Learned estimates of DFT results for possibly hypothetical materials (not simulated directly):

| formula | space group | functional | predicted band gap [eV] |
|---|---|---|---|
| MgHgAlGe2N5 | P21 | ML-HSE | 2.73 |
| Sc4NSe2S | C2/m | ML-HSE | 0.00 |
| Ba2GdSbO6 | R-3 | ML-HSE | 5.72 |
| Ag2GeSi3O9 | Cc | ML-HSE | 3.88 |
| MnSnTe4 | I41md | ML-HSE | 0.00 |
| La2(Se6)(PF6)2 | P-1 | ML-HSE | 2.38 |
| Bi2B3Br3 | P1 | ML-HSE | 2.14 |
| Hf9Ti6Tc5N20 | Aea2 | ML-HSE | 0.00 |
| Rb5Mn2Se6 | P1 | ML-HSE | 0.44 |
| CaAg2Se2 | P-3m1 | ML-HSE | 1.49 |
| Sr4Fe2CuPdO12 | P63mc | ML-HSE | 0.00 |
| Li8Al2Si2P2S7 | P-1 | ML-HSEsol | 2.99 |
| Cs2KCl3 | P-3m1 | ML-HSE | 6.29 |
| cadmium orthogermanate | Pnma | ML-HSE | 2.90 |
| Ag2SnTeS4 | P1 | ML-HSE | 1.40 |
| Cd2As3B | C2 | ML-HSE | 0.88 |